Machine-learning estimates, not calculations

- Pd₂B(101)/Mg(0001): ML-estimated r²SCAN+rVV10 work per unit area to separate the interface into two free surfaces 2.69 J m-2